crystal & space group & case & functional & remark & result \\
\hline
NaTaO3/PbSn0.25Ti0.75O3 on SrSnO3(001) & - & - & an ML model of a dielectric-dependent hybrid + SOC & this method failed a lab check & valence-band offset (NaTaO3 minus PbSn0.25Ti0.75O3) -0.96 eV \\
Sc4IrPtRh4O16(0001) slab & R-3m & - & ML-DFT-r2SCAN & - & vacuum work function 5.79 eV \\
CaMgPdSn & F-43m & - & ML-DFT-r2SCAN & - & ρ(300 K) 35.8 μΩ-cm \\
indium arsenide & F-43m & O_{As} center & an ML model of the study of a defect (r2SCAN+rVV10, against HSE06's band edges) & further charges may be stable & energy of formation of the defect with the Fermi energy at the gap centre, in the growth limit that favours it 1.43 eV \\
BiPd2Cu2 & C2/m & - & ML-DFT-r2SCAN & - & bulk elastic modulus 125 GPa \\
amorphous Y39Si21Hf20Zr20 oxide & - & - & ML-r2SCAN+rVV10 & a learned potential made the glass & volumetric mass density 5.61 g/cm^3 \\
amorphous W74Ge26 oxide & - & - & ML-r2SCAN+rVV10 & a learned potential made the glass & Young's modulus E 38.4 GPa \\
graphite/α-In2Se3 monolayer (tetrahedral In down) contact & - & - & ML-r2SCAN+rVV10 with HSE06 band edges & this method failed a lab check & Schottky barrier height for electrons 0.54 eV \\
ScTiCu2Pd2Au2(102) slab & Pmmn & - & ML-DFT-r2SCAN & - & surface energy σ 1.54 J/m^2 \\
La0.58P0.36Ti0.06O1.89 glass & - & - & ML-DFT-r2SCAN & a learned potential made the glass & static dielectric constant ε0 16.2 \\
fresnoite (Ba2TiSi2O8) & - & N_{O} center & ML-DFT-HSE06 & further charges may be stable & (0/−) level relative to the valence band maximum 2.05 eV \\
film of Au(111) on Li3PO4(110) & - & - & ML-r2SCAN+rVV10 & this method failed a lab check & ideal work of separation 0.48 J/m^2 \\
glassy Ga0.78Si0.22 & - & - & ML-r2SCAN+D3 & a learned potential made the glass & predicted electronic band gap ignoring tail states 1.77 eV \\
Mn3Tl3Cr2B6O23 & P-1 & - & ML-r2SCAN+U & without LO-TO splitting & top zone-centre optical mode 1303 cm-1 \\
Sr(111) on SiO2(001) (α-cristobalite structure) & - & - & ML-r2SCAN+rVV10 & this method failed a lab check & ideal work of separation 2.48 J/m^2 \\
Fm-3m BaTe(100) on P63mc CdS(10-10) & - & - & ML-r2SCAN+rVV10 with HSE06 band edges & - & valence-band offset (BaTe minus CdS) 0.76 eV \\
titanium lutetium oxynitride glass (Lu/(Ti+Lu) = 0.2, N/(N+O) = 0.25) & - & - & ML-r2SCAN+rVV10 & a learned potential made the glass & Young's modulus E 142 GPa \\
CrGa2Cu2SiNi3 & P-1 & - & ML-r2SCAN+rVV10 & - & predicted band gap 0.00 eV \\
PtGa(11-20) slab & P63/mmc & - & an ML model of the study of adsorption in HSE06 (starting from r2SCAN's structures) & - & sulfur adsorption energy calculated with the HSE06 hybrid functional -0.42 eV \\
Sn0.68Al0.25In0.07O1.84 glass & - & - & ML-r2SCAN+rVV10 & a learned potential made the glass & formation energy per atom -2.06 eV per atom \\
Ta8Ru & R-3 & - & ML-r2SCAN+rVV10 & - & modulus of rigidity (G) 71 GPa \\
Cmc21 BaZnF4(010) on Pm-3m CsHgF3(100) & - & - & ML-r2SCAN+rVV10 with HSE06 band edges & - & valence-band offset (BaZnF4 minus CsHgF3) -1.61 eV \\
Sc2TiNb2In & P4/mmm & - & ML-DFT-r2SCAN & - & ΔHf -0.13 eV per atom \\
amorphous Si55B45 oxynitride with 35% N & - & - & ML-r2SCAN with HSE06's shift & a learned potential made the glass; this method failed a lab check & predicted Tauc band gap 5.34 eV \\